Estimates, from a fitted model

# ML-estimated volume per atom [Å³/atom]; ML-estimated thermal conductivity κ [W/(cm K)]
Ag7As3Se11 | 24.4 0.0030
KZn3.7Ni0.3P3O12 | 13.47 0.019
As2F12O2SZr3 (P-1, no. 2) | 16.16 0.013
PbAl0.6Ga0.4BO4 | 11.65 0.024
CGe2Ni6 | 10.77 0.20
Tb4PdRh intermetallic | 24.9 0.014
Cu3Tl2Se2 | 21.1 0.014
strontium cerium titanium oxide Sr6Ce2Ti4O17 | 13.32 0.022
Sb1.71Cu0.29S3 | 23.4 0.011
CuH4PRuS3Si5 | 16.25 0.034
Mo8Se0.02S22.98 | 19.75 0.077
SrTi2Bi | 25.4 0.030
Nb0.95Ta0.05H2 | 7.95 0.32
Au4BaF2O6 | 15.46 0.021
cesium cobalt indium arsenide Cs7CoIn3As5 | 36.7 0.0059
SrBr2O4 | 17.10 0.014
SbP4H10C2NO2 | 12.07 0.014
hafnium samarium fluoride HfSmF7 | 15.71 0.023
LaTb0.96Er0.04 intermetallic | 34.2 0.08
Cl15Cs4FePt2Rb | 29.1 0.0067
PdWF6 | 14.88 0.014
gold silver fluoride Au1.5Ag1.5F8 | 14.82 0.015
MgBrCl | 24.6 0.025
O7Si2Te3Y4 | 16.96 0.030